A fitted model's guesses for materials that may not exist

When Si$_{17.4}$Al$_{12.8}$Zr$_{5.3}$O$_{64.5}$ glass is calculated with ML-r2SCAN with HSE06's shift (remark: a learned potential made the glass; this method failed a lab check), the predicted optical gap E$_{opt}$ from Tauc extrapolation is 5.74 eV.

We ran ML-r2SCAN with HSE06's shift on La$_{23}$Hf$_{14.1}$O$_{62.8}$ glass (remark: a learned potential made the glass; this method failed a lab check) and found that its predicted optical gap E$_{opt}$ from Tauc extrapolation is 5.30 eV.

When arsenic-antimony-selenium glass (46 at.% As, 20 at.% Sb and 34 at.% Se) is calculated with ML-r2SCAN with HSE06's shift (remark: a learned potential made the glass; this method failed a lab check), the predicted optical gap E$_{opt}$ from Tauc extrapolation is 0.94 eV.

We ran ML-r2SCAN with HSE06's shift on Ta$_{13.2}$Nb$_{8.9}$La$_{6.5}$Ti$_{2.2}$O$_{69.3}$ glass (remark: a learned potential made the glass; this method failed a lab check) and found that its predicted optical gap E$_{opt}$ from Tauc extrapolation is 4.45 eV.

We ran ML-r2SCAN with HSE06's shift on silicon-arsenic-tellurium glass (71 at.% Si, 10 at.% As and 19 at.% Te) (remark: a learned potential made the glass; this method failed a lab check) and found that its predicted optical gap E$_{opt}$ from Tauc extrapolation is 1.04 eV.

We ran ML-r2SCAN with HSE06's shift on magnesium-silver-arsenic-antimony glass (40 at.% Mg, 21 at.% Ag, 33 at.% As and 6 at.% Sb) (remark: a learned potential made the glass; this method failed a lab check) and found that its predicted optical gap E$_{opt}$ from Tauc extrapolation is 1.25 eV.

We ran ML-r2SCAN with HSE06's shift on Ta$_{13.8}$Si$_{12.5}$B$_{5.8}$O$_{68}$ glass (remark: a learned potential made the glass; this method failed a lab check) and found that its predicted optical gap E$_{opt}$ from Tauc extrapolation is 5.10 eV.

When amorphous Ti89Zr11 oxide is calculated with ML-r2SCAN with HSE06's shift (remark: a learned potential made the glass; this method failed a lab check), the predicted optical gap E$_{opt}$ from Tauc extrapolation is 4.02 eV.